Estimates for ideal, clean interfaces

When the rhombohedral PdCoO2(01-12)/orthorhombic TaNi3(100) interface is calculated with ML-estimated r2SCAN+rVV10, the interface separation energy is 3.15 J/m².

When the cubic Nb3Pt(110)/Fe2P-type Pd2Si(10-10) interface is calculated with ML-estimated r2SCAN+rVV10, the interface separation energy is 4.16 J/m².